Q: What does ML-r2SCAN give for melt-quenched amorphous Co75Zr15Y10 (at.%) (remark: a learned potential made the glass)?
A: The per-atom formation energy is 0.0 eV/atom.